Output of a DFT surrogate for real and hypothetical materials (not simulated directly)

At the ML-r2SCAN meta-GGA level, Cr4InC2S (space group P-6m2, No. 187) shows an ε2^inter(3 eV) of 13.0.
At the ML-r2SCAN+U+rVV10 level, Cs2Na2CeMoH2Cl14 (space group P-1) shows an energy offset of the next same-spin conduction band of 0.05 eV.
According to ML-r2SCAN+rVV10, Mg(0001) on TaN-ended TaN(0001) (ε-TaN structure) (remark: this method failed a lab check) has a contact angle θ of 0 degrees.
At the ML-r2SCAN meta-GGA level, CaRh2In3 (space group Cmcm, No. 63) shows an ε2^inter(2 eV) of 11.1.